Estimates, from a fitted model

Columns: ML-estimated microhardness [HV]; ML-estimated modulus of elasticity [GPa]; ML-estimated room-temperature thermal conductivity [W/(m K)]; ML-estimated average atomic volume [Å³]
Mo2Sn | 547, 227, 19.9, 17.16
Cmmm Sb3Pt | 450, 118, 5.3, 25.3
Ti0.6V0.4C | 3400, 475, 27.3, 9.88
Ta0.79W0.21C | 1600, 495, 33.2, 10.81
NiTlCo | 380, 105, 14.7, 14.62
NGe | 646, 147, 51, 13.80
FeGeS | 605, 190, 6.6, 14.64
Ti0.1Al0.9N | 1800, 286, 13.8, 10.61
Pt0.72Rh0.28 | 80, 224, 62, 14.71
Ti3PSe | 797, 187, 5.8, 15.71
Zr4PN5 | 1600, 288, 9.1, 12.31
ZnN2 | 602, 99, 7.4, 12.82
La0.4Y0.6MnSi | 604, 130, 2.94, 19.73
Ba3TiGeMoC3 | 460, 84, 1.89, 22.2
EuMgTl | 150, 53, 1.78, 28.9
ZnAl2GeSe6 | 410, 57, 1.47, 24.5
Mg3Sn2Cl10 | 90, 28.7, 0.96, 25.1
CW0.74Zr0.26 | 2100, 454, 26.0, 10.84
Al2(NiGe)3 | 660, 138, 38.4, 14.04
ErCoC2 | 1100, 245, 12.6, 11.73
NbP2 | 1200, 280, 17.0, 15.59
Pm-3m Ga0.61Ni0.46Co0.8556Pt0.0744 | 450, 173, 22.4, 11.94
KH2P0.8As0.2O4 | 140, 38.6, 1.17, 12.22
Co5Se4 | 370, 115, 2.29, 15.63